| crystal | symmetry | theory | static dielectric constant |
|---|---|---|---|
| Ba2Ge5Ir3Li6O22 | R3 | ML-r2SCAN | 14.1 |